Approximate values: calculated results with some random noise added.

The approximate HSE06 + spin-orbit coupling functional places the CBO (GaAs − In₀.₄₃₇₅Al₀.₅₆₂₅P) for the Al₀.₅₆₂₅In₀.₄₃₇₅P/GaAs heterojunction, strained to GaAs (110) at -0.26 eV.
For beryllium hopping between interstitial positions in bulk 2H-WS₂ (P6₃/mmc, #194, +2 charge state), approximate HSE06 hybrid DFT gives the migration barrier within the (0 0 1) plane as 0.92 eV.
For the (0/-1) acceptor level below the conduction band for the (Ti_{Hf} + Al_{Hf}) complex in monoclinic HfO₂, the approximate HSE06 hybrid DFT value is 4.5 eV.
At the approximate r2SCAN meta-GGA level, the energy to transfer the dopant from the GaAs interior to the interface for cadmium substituted for aluminum or gallium at the interface between Al₀.₅Ga₀.₅As and the GaAs(001) substrate (0.78×10¹⁴ atoms/cm²) is 0.01 eV.
At the approximate PBE0 level, the (0/-2) transition level above the valence band for the (Hᵢ + La_{Zr}) complex in ZrSiO₄ (I4₁/amd, #141) is about 5.76 eV.
Checked the approximate PBE0 (0/-2) transition level above the valence band for Si on Al's site next to Zr on Al's site in α-Al2O3 (R-3c) and got 7.81 eV.
We report the approximate r2SCAN meta-GGA (+2/0) transition level above the valence band for the (P_{Si} + F_{O}) complex in zircon (ZrSiO₄) as about 2.65 eV.
The binding energy for (In_{Hf}–Si_{Hf})′′′ formed from In_{Hf}′ + Si_{Hf}′′ (isolated defects minus complex) for the (Si_{Hf} + In_{Hf}) complex in monoclinic HfO₂ (P2₁/c, #14) (remark: some electrons of In_Hf–Si_Hf(-3) may be the host's own; some electrons of Si_Hf(-2) may be the host's own), according to approximate HSE06 hybrid DFT, is about -0.1 eV.
For tellurium substituted for arsenic or phosphorus at the interface between In₀.₅Ga₀.₅P and the GaAs(001) substrate (0.78×10¹⁴ atoms/cm²), the energy to transfer the dopant from the In₀.₅Ga₀.₅P interior to the interface at the approximate r2SCAN meta-GGA level of theory is about 0.00 eV.
For the upper limit on E_mig for 3D diffusion of silicon hopping between interstitial positions in corundum Al₂O₃ (R3̄c, #167, neutral), approximate r2SCAN meta-GGA yields 2.7 eV.
Estimated binding energy for neutral defects (isolated defects minus complex) for the (Sr_{Hf} + Nb_{Hf}) complex in monoclinic HfO₂ (P2₁/c, #14) (remark: the host may rearrange around Sr_Hf(0)) (approximate HSE06 hybrid DFT): 2.70 eV.
The approximate r2SCAN meta-GGA result for the substitutional impurity energy in the third atomic plane of silicon, referenced to the principal interface site of a substitutional Sb impurity (Ge or Si site) at the Si₀.₇₅Ge₀.₂₅-on-Si(001) interface (1.69×10¹⁴ atoms/cm²) (remark: the alloy is an ordered stand-in) is 0.0 eV.
